Calculated results with some random noise added

approximate HSE06 predicts that S migration by the vacancy mechanism in ZnO (P63mc) (wurtzite, on O's site, paired with a vacancy of O, charge +2) has a migration barrier (within the (0 0 1) plane) of 1.8 eV. approximate r2SCAN gives Sb migration by the interstitial mechanism in ZnS (F-43m) (zinc-blende, charge -1) (remark: In r2SCAN a form with the displaced host atom further from the guest, or the host further rearranged, lies up to 0.2 eV below the lowest compact form) a migration barrier (in all three dimensions) of 0.44 eV. approximate r2SCAN predicts that diffusion of Ga-site Si via Ga vacancies in zinc-blende gallium phosphide (charge state -2) has a migration barrier (in all three dimensions) of 2.11 eV. approximate HSE06 gives Pd diffusing interstitially in β-gallium(III) oxide (charge state +2) a migration barrier (along [0 1 0]) of 1.26 eV.